Output of a DFT surrogate (not calculations)

With ML-HSE06 + spin-orbit coupling, we obtain for In0.5Ga0.5As/In0.5Al0.4375Ga0.0625P on GaAs(110) (remark: this method failed a lab check) a conduction band offset Ec(In₀.₅Al₀.₄₃₇₅Ga₀.₀₆₂₅P) − Ec(In₀.₅Ga₀.₅As) of 0.46 eV. With ML-r2SCAN+rVV10, we obtain for Bi₅Ca₈I (space group I4̄) a shear elastic modulus of 21.1 GPa. Calculations on Zr2HfSi2 (space group P4/mbm) with ML-r²SCAN yield a ρ(300 K) of 30.1 μΩ·cm. With ML-r2SCAN+U, we obtain for WTlOCl₄ (space group C2/m) an electron effective mass of 1.58 m₀. Calculations on Pnma SrY2O4(001) on I4/m CsAgO(100), fit 2 with ML-r2SCAN+rVV10 with HSE06 band edges yield a valence band offset Ev(SrY₂O₄) − Ev(CsAgO) of -0.95 eV. With ML-r²SCAN, we obtain for the (10-10) surface of CaAu2Zn3 (space group P6/mmm) a surface energy per unit area of 0.98 J/m^2. With ML-r²SCAN, we obtain for the Pd₉Tb₂Ge₃(110) surface (space group C2/c) a surface energy per unit area of 1.40 J/m^2. With ML-r2SCAN+rVV10, we obtain for ZnCd₂Te₃ (space group Cc) a direction-averaged phonon thermal conductivity of the isotopically pure crystal at 300 K from the Boltzmann transport equation with r2SCAN of 4.1 W/(m K). With ML-r²SCAN, we obtain for K2PtH6 (space group Fm-3m) an ε∞ of 2.70. With ML-HSE06, we obtain for the PtMn₄Np₂Ba₂O₁₆(010) surface (space group C2/c) (from the bulk band edges) an ionization energy of 5.50 eV. With ML-r²SCAN, we obtain for CaRbH₃ (space group Pnma) a predicted band gap of 3.99 eV. Calculations on Zn₃LiKO₄ (space group Cm) with ML-r²SCAN yield a shear elastic modulus of 40.4 GPa.